Worth remembering: Nb5Na3K2O15 has an ML-estimated direct gap of 3.75 eV.